# Predictions of a model fitted to DFT for materials that may not exist

Pd2Ge/AlGaN2 (000-1) metal-semiconductor junction | ML-r²SCAN | specific interface energy γi 2.3 J m-2
C9H6F4N4O2 (P-1) | ML-r2SCAN+rVV10 | me* 7 m₀
R-3m CuGaO2(01-12) on Fm-3m BaO(100) | ML-r2SCAN+rVV10 with HSE06 band edges | valence band lineup (CuGaO2 measured from BaO) 0.6 eV
a-Hf2Y2O7 on top of monolayer MoSe2 | ML-r2SCAN with hybrid band edges (remark: a learned potential made the glass; this method failed a lab check) | conduction band offset (Hf2Y2O7 relative to MoSe2) 2.7 eV
non-crystalline Y28.6Si6.9Sc3.1O61.4 | an ML model of a learned potential | mass density 4.6 g/cm3
ordered MgTe0.5Se0.5 (R3m) | ML-r2SCAN and r2SCAN+rVV10 | high-frequency dielectric constant ε∞ 4.7
Ge(OH)Cl (C2/m) | ML-r²SCAN | me* 0.7 m₀
Ba3V3As4O2 (P-62m) | ML-r2SCAN+rVV10 (remark: without LO-TO splitting) | top zone-centre optical mode 594 cm⁻¹
Gd3SiO2N3 (P1) | ML-HSE06 | predicted band-gap energy 3.0 eV
Sr (111)/Ta2O5 (110) (B-type pentoxide structure) | ML-r2SCAN+rVV10 with HSE06 band edges | barrier height ΦBn 0.6 eV
Nd3N2 (P-3m1), (10-13) slab | ML-r2SCAN+D4 | γ_surf 1.0 J m-2
C3H3Br2Cu2N3 (P6_3mc) | ML-r2SCAN+rVV10 | me* 5 m₀
NaAlSiO4 (R3) | ML-r²SCAN | static relative permittivity 5.0
Sr4La3YMg4Se12 (P2_1), neutral missing Y atom, Y-rich | ML-r2SCAN+rVV10 | defect formation enthalpy ΔHf 1.4 eV
Ti3Ga/3C-SiC (001) metal-semiconductor junction | ML-r2SCAN with HSE06 band edges (remark: this method failed a lab check) | barrier height ΦBn 0.2 eV
table salt (P6_3/mmc) | ML-r²SCAN (remark: without LO-TO splitting) | top zone-centre optical mode 227 cm⁻¹
SeW3Ir4 (Pmm2) | ML-r²SCAN | bulk modulus 210 GPa
Ca2TiOF6 (C2/m), (001) slab | ML-r2SCAN+U+rVV10 | E_vac − E_VBM 8.2 eV
LaTaO4 (100)/GaP (110) heterostructure | ML-r2SCAN+rVV10 with HSE06 band edges | valence band lineup (LaTaO4 measured from GaP) -3.3 eV
beryllium aluminum oxide (Fd-3m), neutral missing Al atom, Al-rich | ML-r²SCAN | defect formation enthalpy ΔHf 13.2 eV
Cd2Si3Se7S (P1) | ML-r²SCAN | r2SCAN-BTE orientationally averaged lattice thermal conductivity at 300 K in the isotopically pure limit 2.3 W/(m K)
Ca2Pd4As3 (I-4m2) | ML-r²SCAN | shear modulus μ 28 GPa
non-crystalline Hf15.2Y11.3Al6.5Zr3.3O63.7 | ML-r2SCAN+rVV10 (remark: a learned potential made the glass) | mass density 6.9 g/cm3
Ti3Al11Ir8Pd6 (P4/mmm) | ML-r²SCAN | bulk modulus 205 GPa
C20Cl14O2 (P-1), C vacancy | ML-DD-RSH-CAM (remark: further charges may be stable) | (+/0) charge transition level above the VBM 0.6 eV
terbium orthoborate (R-3c), Tb on the B site | ML-DD-RSH-CAM (remark: further charges may be stable; 4f levels left out) | (+/0) charge transition level above the VBM 2.1 eV
CdSnAsP (Cc), Ge on As's site | ML-HSE06 (remark: further charges may be stable) | acceptor ionization energy (0/-) 0.2 eV
BAs (110) grown on Ba3As2O8 (01-12) | ML-r2SCAN+rVV10 (remark: this method failed a lab check) | ideal work of separation (W_sep) 0.7 J m-2
Cs4BaI6 (R-3c), (0001) slab | ML-r²SCAN | E_vac − E_VBM 5.6 eV
ZrS3 (001) grown on Au2O3 (010) | ML-r2SCAN+rVV10 (remark: this method failed a lab check) | ideal work of separation (W_sep) 0.9 J m-2
Cd4SeS3 (P21/m), (20-1) surface | ML-r2SCAN+rVV10 | E_vac − E_VBM 6.1 eV
BeGaAsTe (R3m) | ML-r2SCAN+rVV10 | bulk modulus 66 GPa